Estimates for ideal, clean interfaces

Crystal	Functional	Remark	Work of separation [J/m²]
Pnma PtSi(100) on R-3m RbSmO2(0001)	ML-r2SCAN+rVV10	this method failed a lab check: work of separation	0.8
Y3Al5O12(100) with a LaCuO3(01-12) overlayer	ML-r2SCAN+rVV10	this method failed a lab check: work of separation	1.5
CuS(0001) with a Ni2Si(001) overlayer	ML-r2SCAN+rVV10	-	2
LaPd3(100) with an YPt3(100) overlayer	ML-r2SCAN+rVV10	-	4.2
Cmme Pb2OClF(001) on Fd-3m Ge(110)	ML-r2SCAN+rVV10	-	0.8
P63/mmc Ru2B3(10-11) on Fm-3m Al(100)	ML-r2SCAN+rVV10	-	3.4
Ge(110) with a TaN(10-10) [P-6m2] overlayer	ML-r2SCAN+rVV10	this method failed a lab check: work of separation	1.2
ThRh3(110) with a Hf(10-11) overlayer	ML-r2SCAN+rVV10	-	5.6
hexagonal MoS2(0001) with a Rb2O(111) overlayer	ML-r2SCAN+rVV10	-	0.4
MgPSe3(0001) with a Re(0001) overlayer	ML-r2SCAN+rVV10	this method failed a lab check: work of separation	1.9
HfPdSn(100) with an Au(110) overlayer	ML-r2SCAN+rVV10	this method failed a lab check: work of separation	2.8
P63/m Ti3Se4(10-10) on Fm-3m ZrO2(110)	ML-r2SCAN+rVV10	this method failed a lab check: work of separation	1.8
SrS(100) with a rhombohedral LaAlO3(01-12) overlayer	ML-r2SCAN+rVV10	-	0.7
F-43m CuBr(110) on Cc Cu2GeSe3(010)	ML-r2SCAN+rVV10	-	0.6
P42/mnm GeO2(110) on Fm-3m AgBr(110)	ML-r2SCAN+rVV10	-	0.5
Ru2B3(10-10) with a CoPt(100) overlayer	ML-r2SCAN+rVV10	-	4